{"compound": "Pd4AuP", "space_group": "C2/m", "method": "ML-DFT-r2SCAN", "formation energy [eV/atom]": -0.32}
{"compound": "LaPd5 on AlGaN2 (10-10)", "method": "ML-DFT-r2SCAN", "interface energy [J/m²]": 0.93}
{"compound": "amorphous Hf75Zr20Al5 oxide", "method": "ML-r2SCAN+rVV10", "remark": "a learned potential made the glass", "formation energy [eV/atom]": -3.70}
{"compound": "amorphous Si77In23 oxynitride with 14% N", "method": "ML-r2SCAN+rVV10", "remark": "a learned potential made the glass", "formation energy [eV/atom]": -2.41}